{"formula": "BaSnO₃/CaHfO₃ heterostructure, (001) orientation, at the in-plane lattice constant of BaSn₀.₇₅Ge₀.₂₅O₃", "xc": "an ML model of a dielectric-dependent hybrid+SOC", "remark": "this method failed a lab check", "conduction band offset E_c(CaHfO₃) − E_c(BaSnO₃) [eV]": 3.50}
{"formula": "K₀.₅Na₀.₅Nb₀.₅Sb₀.₅O₃/CaZr₀.₇₅Sn₀.₂₅O₃ heterostructure, (001) orientation, at the in-plane lattice constant of SrTiO₃", "xc": "an ML model of a dielectric-dependent hybrid+SOC", "remark": "this method failed a lab check", "conduction band offset E_c(CaZr₀.₇₅Sn₀.₂₅O₃) − E_c(K₀.₅Na₀.₅Nb₀.₅Sb₀.₅O₃) [eV]": 1.73}
{"formula": "BaTiO3/Ca0.5Pb0.5Hf0.25Ge0.75O3 on SrTiO3(001)", "xc": "an ML model of a dielectric-dependent hybrid+SOC", "remark": "this method failed a lab check", "conduction band offset E_c(Ca₀.₅Pb₀.₅Hf₀.₂₅Ge₀.₇₅O₃) − E_c(BaTiO₃) [eV]": 1.13}
{"formula": "β-Al₀.₅In₀.₅GaO₃/β-Al₀.₂₅Ga₁.₇₅O₃ heterostructure, (010) orientation, at the in-plane lattice constant of β-Al₀.₂₅In₀.₂₅Ga₁.₅O₃", "xc": "an ML model of a dielectric-dependent hybrid+SOC", "remark": "this method failed a lab check", "conduction band offset E_c(β-Al₀.₂₅Ga₁.₇₅O₃) − E_c(β-Al₀.₅In₀.₅GaO₃) [eV]": 0.29}
{"formula": "Ba₀.₅Pb₀.₅HfO₃/Ba₀.₅Pb₀.₅Hf₀.₅Ti₀.₅O₃ heterostructure, (001) orientation, at the in-plane lattice constant of BaTiO₃", "xc": "an ML model of a dielectric-dependent hybrid+SOC", "remark": "this method failed a lab check", "conduction band offset E_c(Ba₀.₅Pb₀.₅Hf₀.₅Ti₀.₅O₃) − E_c(Ba₀.₅Pb₀.₅HfO₃) [eV]": -0.28}
{"formula": "Ba₀.₅Sr₀.₅Sn₀.₂₅Ge₀.₇₅O₃/KNbO₃ heterostructure, (001) orientation, at the in-plane lattice constant of SrHfO₃", "xc": "an ML model of a dielectric-dependent hybrid+SOC", "remark": "this method failed a lab check", "conduction band offset E_c(KNbO₃) − E_c(Ba₀.₅Sr₀.₅Sn₀.₂₅Ge₀.₇₅O₃) [eV]": 0.85}
{"formula": "PbZr₀.₂₅Ti₀.₇₅O₃/LaScO₃ heterostructure, (001) orientation, at the in-plane lattice constant of SrHf₀.₇₅Ti₀.₂₅O₃", "xc": "an ML model of a dielectric-dependent hybrid+SOC", "remark": "this method failed a lab check", "conduction band offset E_c(LaScO₃) − E_c(PbZr₀.₂₅Ti₀.₇₅O₃) [eV]": 2.80}
{"formula": "β-Al1.5In0.25Ga0.25O3/β-Al0.25In0.25Ga1.5O3 on β-Ga2O3(010)", "xc": "an ML model of a dielectric-dependent hybrid+SOC", "remark": "this method failed a lab check", "conduction band offset E_c(β-Al₀.₂₅In₀.₂₅Ga₁.₅O₃) − E_c(β-Al₁.₅In₀.₂₅Ga₀.₂₅O₃) [eV]": -0.97}
{"formula": "PbHf₀.₇₅Ti₀.₂₅O₃/YLuO₃ heterostructure, (001) orientation, at the in-plane lattice constant of SrTiO₃", "xc": "an ML model of a dielectric-dependent hybrid+SOC", "remark": "this method failed a lab check", "conduction band offset E_c(YLuO₃) − E_c(PbHf₀.₇₅Ti₀.₂₅O₃) [eV]": 3.06}
{"formula": "Sr₀.₅Pb₀.₅ZrO₃/YScO₃ heterostructure, (001) orientation, at the in-plane lattice constant of KTaO₃", "xc": "an ML model of a dielectric-dependent hybrid+SOC", "remark": "this method failed a lab check", "conduction band offset E_c(YScO₃) − E_c(Sr₀.₅Pb₀.₅ZrO₃) [eV]": 1.81}
{"formula": "Sr₀.₅Ca₀.₅Hf₀.₅Sn₀.₅O₃/Ba₀.₅Sr₀.₅ZrO₃ heterostructure, (001) orientation, at the in-plane lattice constant of CaTiO₃", "xc": "an ML model of a dielectric-dependent hybrid+SOC", "remark": "this method failed a lab check", "conduction band offset E_c(Ba₀.₅Sr₀.₅ZrO₃) − E_c(Sr₀.₅Ca₀.₅Hf₀.₅Sn₀.₅O₃) [eV]": -1.23}
{"formula": "CaZrO₃/CaSn₀.₂₅Ti₀.₇₅O₃ heterostructure, (001) orientation, at the in-plane lattice constant of BiAl₀.₇₅Sc₀.₂₅O₃", "xc": "an ML model of a dielectric-dependent hybrid+SOC", "remark": "this method failed a lab check", "conduction band offset E_c(CaSn₀.₂₅Ti₀.₇₅O₃) − E_c(CaZrO₃) [eV]": -1.77}